Rough figures, taken from calculations and perturbed at random

At the approximate HSE06 level, aluminum incorporated on the hafnium sublattice adjacent to an oxygen vacancy (Al_Hf–V_O) in m-hafnium oxide shows a transition level ε(2+/+) measured from the VBM of 0.73 eV.